hexagonal C3 Ni1 Ta4 (P6$_{3}$/mmc), (10-12) surface plane by ML-DFT (r2SCAN) => work function 3.79 eV
hexagonal zinc monosulfide (P6$_{3}$mc), Ge$_\text{Zn}$ by ML-r2SCAN with HSE06 band edges (remark: further charges may be stable) => transition level above valence band (0/-1) 3.15 eV
In0.4375Ga0.5625As/GaAs on AlAs(001) by ML-HSE06 + SOC (remark: this method failed a lab check) => hole barrier from the first layer into the second 0.15 eV
Nb12VCuIr2 (R3m), (11-20) surface by ML-DFT (r2SCAN) => surface energy 2.62 J/m²
monoclinic B1 Ra4 Se1 (P2$_{1}$) by ML-hybrid DFT (HSE06) => estimated band gap 0.00 eV
film of cubic SrO (100) on cubic Ca$_{3}$PN (100) by ML-r2SCAN+rVV10 (remark: this method failed a lab check) => work of separation 0.79 J/m²
orthorhombic germanium diphosphide (Pbam), N$_\text{P}$, growth conditions giving the lowest defect formation energy by ML-r2SCAN+rVV10 with HSE06 band edges (remark: further charges may be stable) => formation energy with Fermi level in mid gap 1.43 eV
Si$_{0.71875}$Ge$_{0.21875}$Sn$_{0.0625}$/SiGe (Ge content 53.125%) interface, pseudomorphic on AlAs(001) by ML-HSE06 + SOC (remark: this method failed a lab check) => electron barrier from the first layer into the second 0.14 eV
amorphous ZrO$_{2}$–Hf$_{3}$La interface by ML-DFT (r2SCAN) (remark: a learned potential made the glass; this method failed a lab check) => effective work function 3.60 eV
orthorhombic Ca1 Ge1 (Cmcm), (010) surface plane by ML-DFT-PBEsol => work function 2.12 eV
tetragonal palladium (I4$_{1}$/amd), Ir in dilute solid solution by ML-DFT (r2SCAN) => heat of solution from its element 0.43 eV
monoclinic B12 H12 In2 (P2$_{1}$) by ML-DFT (r2SCAN) => hole mass 2.50 m_e
triclinic O24 Sn7 Te2 Ti1 Zn2 (P1) by ML-DFT (r2SCAN) => estimated band gap 1.86 eV
orthorhombic Co3 Pt1 V2 (Cmmm) by ML-DFT (r2SCAN) => resistivity at 300 K 33.1 μΩ cm
amorphous 59.4SiO$_{2}$-21.2Ta$_{2}$O$_{5}$-13.3MgO-6.1TiO$_{2}$ (mol%) by ML-hybrid DFT (HSE06) (remark: a learned potential made the glass) => estimated gap with tail states 4.77 eV
Zr2TaBi (P4/mmm) by ML-r2SCAN, from the Fermi surface => mean plasma frequency 4.20 eV
cubic Br6 La1 Na1 Tl2 (Fm-3m) by ML-r2SCAN+rVV10 => formation energy -1.63 eV per atom
LaRh$_{2}$/AlSb (001) by ML-r2SCAN with HSE06 band edges (remark: this method failed a lab check) => electron barrier 0.75 eV
orthorhombic Ga3 In1 La2 (Fmmm) by ML-DFT (r2SCAN) => estimated band gap 0.00 eV
cubic Mg1 Rh2 Se4 (Fd-3m), (311) surface plane by ML-DFT (r2SCAN) => surface energy 0.90 J/m²
Dy3MnC3 (Cmcm), (112) surface by ML-DFT (r2SCAN) => work function 3.06 eV
cubic elemental tin (Fm-3m), Ba in dilute solid solution by ML-DFT (r2SCAN) => heat of solution from its element -1.00 eV
orthorhombic Ca$_{2}$Sn (100) grown on orthorhombic YCuS$_{2}$ (100) by ML-r2SCAN+rVV10 with HSE06 band edges => valence offset (film less substrate) 2.39 eV
rhombohedral GeTe (11-20) grown on orthorhombic Gd$_{3}$GaO$_{6}$ (110) by ML-r2SCAN+rVV10 with HSE06 band edges (remark: 4f levels left out) => valence offset (film less substrate) 3.09 eV